Surrogate-model predictions

Compound & Theory & Remark & Ideal work of separation [J m⁻²] \\
\hline
TaSe$_3$(10-2) (P2$_1$/m) grown on Cr(111) (Im-3m) & estimated r²SCAN+rVV10 & - & 2.2 \\
YPt$_2$(111) (Fd-3m) grown on Tm(0001) (P6$_3$/mmc) & estimated r²SCAN+rVV10 & - & 3.9 \\
Imma BaAg2(011) on Pm-3n Cr3Si(110) & estimated r²SCAN+rVV10 & - & 2.2 \\
Fd-3m Bi2Ru2O7(110) on P63/mmc MnBi(10-10) & estimated r²SCAN+rVV10 & - & 1.7 \\
TiAl(101) (P4/mmm) grown on Mn$_2$Au(001) (I4/mmm) & estimated r²SCAN+rVV10 & - & 3.3 \\
Ta$_2$C(0001) (P-3m1) grown on V$_3$B$_2$(110) (P4/mbm) & estimated r²SCAN+rVV10 & - & 5.9 \\
Be(0001) (P6$_3$/mmc) grown on RuAs$_2$(010) (Pnnm) & estimated r²SCAN+rVV10 & this method failed a lab check: work of separation & 2.2 \\
Pm-3m HoHg(100) on Pca21 ZrO2(100) & estimated r²SCAN+rVV10 & this method failed a lab check: work of separation & 2.9 \\
Mo(110) on top of Y$_2$Si$_2$O$_7$(111) & estimated r²SCAN+rVV10 & this method failed a lab check: a work of adhesion's change between two substrates & 1.2 \\
HfZrO$_4$(001) (P2$_1$) [ferroelectric hafnia (100)] grown on SrO$_2$(001) (I4/mmm) & estimated r²SCAN+rVV10 & - & 1.1 \\
Pm-3m BaMoO3(110) on P31c Si3N4(10-10) & estimated r²SCAN+rVV10 & this method failed a lab check: work of separation & 2.4 \\
LaCd(100) (Pm-3m) grown on RbTmS$_2$(10-11) (R-3m) & estimated r²SCAN+rVV10 & this method failed a lab check: work of separation & 1.3 \\